Estimated by a model fitted to DFT

{"compound": "C", "system": "interstitial Nb carrying total charge 0, diamond-cubic", "method": "ML-estimated r2SCAN", "kinetic barrier to long-range diffusion [eV]": 2.87}
{"compound": "TiO2", "space_group": "I41/amd", "system": "Co migration by the interstitial mechanism, anatase, charge +1", "method": "estimated HSE06", "migration barrier [eV]": 0.77}
{"compound": "SiC", "space_group": "P63mc", "system": "migration of interstitial N, 4H, charge +3", "method": "ML-HSE06", "rate-limiting migration barrier [eV]": 1.58}
{"compound": "monoclinic HfO2", "space_group": "P21/c", "system": "Mg_Hf substitution next to Re on the Hf site", "method": "estimated HSE06", "remark": "shallow levels aren't counted", "(0/-1) level measured from the valence band maximum [eV]": 3.07}
{"compound": "alpha-quartz SiO2", "space_group": "P3221", "system": "nearest-neighbor pair of Lu substituting for Si and C replacing an O atom", "method": "surrogate HSE06", "binding energy with the Fermi level at the conduction band's bottom [eV]": -1.19}
{"compound": "rutile GeO2", "system": "Sr(i) [+2]", "method": "surrogate r2SCAN", "migration barrier [eV]": 0.76}
{"compound": "α-Al2O3", "space_group": "R-3c", "system": "Mg_Al substitution paired with Mn on the Al site", "method": "ML-HSE06", "remark": "shallow levels aren't counted", "transition level below conduction band (+1/0) [eV]": 6.87}
{"compound": "zinc-blende CdTe", "system": "nearest-neighbor pair of interstitial F and an As_Te substitution", "method": "ML-estimated HSE06", "binding energy of the 0 complex [eV]": 0.72}
{"compound": "wurtzite AlN", "system": "Fe on Al's site next to Sc on Al's site", "method": "ML-HSE06", "remark": "shallow levels aren't counted", "position of the 0/-1 level above the VBM [eV]": 3.29}
{"compound": "zinc-blende SiGe", "space_group": "F-43m", "system": "Au replacing a Ge atom next to a Na atom at an interstitial site, an ordered alloy", "method": "ML-estimated HSE06", "remark": "shallow levels aren't counted", "E(+1/0) − E_VBM [eV]": 0.06}
{"compound": "BN", "space_group": "F-43m", "system": "La substituting for B next to Li in place of one B atom", "method": "ML-estimated HSE06", "binding energy associated with La_B(0) + Li_B(0) → La_B–Li_B(0) [eV]": 2.34}
{"compound": "monoclinic ZrO2", "space_group": "P21/c", "system": "Mn-on-Zr substitution immediately neighbouring a single Sb atom replacing Zr", "method": "ML-HSE06", "binding energy for Mn_Zr(-2) + Sb_Zr(+1) → Mn_Zr–Sb_Zr(-1) [eV]": 0.55}
{"compound": "MgO", "space_group": "Fm-3m", "system": "interstitial Li atom with Ga on the Mg sublattice as its nearest neighbour", "method": "ML-HSE06", "binding energy for E_F pinned at mid-gap [eV]": -0.35}
{"compound": "wurtzite GaN", "space_group": "P63mc", "system": "one Cr atom in an interstitial position paired with B occupying one Ga site at nearest-neighbour distance", "method": "ML-estimated HSE06", "binding energy when E_F lies at the conduction band's bottom [eV]": 1.29}
{"compound": "InP", "space_group": "F-43m", "system": "migration of interstitial Zr, zinc-blende, charge 0", "method": "surrogate r2SCAN", "kinetic barrier to long-range diffusion [eV]": 1.33}
{"compound": "tungstenite (WS2)", "space_group": "P63/mmc", "system": "Si on the W sublattice adjacent to substitutional Nb on the W site", "method": "ML-predicted HSE06", "remark": "shallow levels aren't counted", "distance of the -1/-2 level below the conduction band [eV]": 0.7}
{"compound": "NiSi", "system": "Ru_Si with a neighbouring V_Si, orthorhombic", "method": "surrogate r2SCAN", "migration enthalpy [eV]": 1.88}
{"compound": "cubic BAs", "space_group": "F-43m", "system": "Ca_B-Ti_B pair", "method": "ML-HSE06", "equilibrium binding energy at the conduction band's bottom [eV]": 0.13}
{"compound": "zinc-blende GaAs", "system": "Li_i defect next to a single Li interstitial", "method": "estimated HSE06", "remark": "shallow levels aren't counted", "position of the +2/0 level above the VBM [eV]": 1.26}
{"compound": "bixbyite In2O3", "space_group": "Ia-3", "system": "La on the In sublattice paired with one Co atom in an interstitial position at nearest-neighbour distance", "method": "ML-predicted HSE06", "reaction energy gain for La_In(0) + Co_i(+2) → La_In–Co_i(+2) [eV]": 0.13}
{"compound": "diamond-cubic Ge", "system": "O-on-Ge substitution adjacent to an interstitial F atom", "method": "ML-predicted HSE06", "neutral-state association energy [eV]": 1.65}
{"compound": "β-Ga2O3", "system": "Se atom occupying an O site paired with Si replacing a Ga atom", "method": "ML-estimated HSE06", "complex binding energy, Se_O(+4) + Si_Ga(+1) + h⁺ → Se_O–Si_Ga(+6) [eV]": -1.69}
{"compound": "InGaZnO4", "space_group": "P2/m", "system": "Sc on Ga's site next to Si on Ga's site, an ordered alloy", "method": "ML-estimated HSE06", "binding energy evaluated at the valence band's top [eV]": 0.13}
{"compound": "C-type Sc2O3", "system": "Fe-on-Sc substitution and the Fe_Sc substitutional defect on neighbouring sites", "method": "estimated HSE06", "remark": "shallow levels aren't counted", "transition level above valence band (+2/+1) [eV]": 0.76}
{"compound": "fluorite-type NiSi2", "system": "F on interstitial sites", "method": "ML-predicted r2SCAN", "rate-limiting migration barrier [eV]": 0.72}
{"compound": "wurtzite BeO", "system": "interstitial Bi in the +1 charge state", "method": "ML-predicted HSE06", "migration energy [eV]": 1.52}
{"compound": "A-La2O3", "system": "Cd on La's site next to Nb on La's site", "method": "ML-predicted HSE06", "pair binding energy at total charge -4 [eV]": 0.13}
{"compound": "Si2N2O", "space_group": "Cmc21", "system": "migration of interstitial Zr, orthorhombic, charge +4", "method": "estimated r2SCAN", "migration barrier [eV]": 1.58}
{"compound": "rutile SnO2", "system": "C substituting O and migrating via a O vacancy in charge state +2", "method": "ML-predicted r2SCAN", "migration barrier [eV]": 2.12}
{"compound": "cubic Y2O3", "space_group": "Ia-3", "system": "extra Li atom between lattice sites with substitutional Ge on the Y site as its nearest neighbour", "method": "ML-HSE06", "remark": "shallow levels aren't counted", "transition level for +2/0 relative to the VBM [eV]": 3.41}
{"compound": "2H-MoS2", "space_group": "P63/mmc", "system": "Sb at a site normally held by Mo and an extra Na atom between lattice sites on neighbouring sites", "method": "ML-predicted HSE06", "binding energy when E_F lies at the conduction band's bottom [eV]": 0.44}
{"compound": "B4 ZnO", "system": "Ga at a site normally held by Zn adjacent to substitutional Mg on the Zn site", "method": "ML-predicted HSE06", "binding energy for Ga_Zn(+1) + Mg_Zn(0) → Ga_Zn–Mg_Zn(+1) [eV]": -0.02}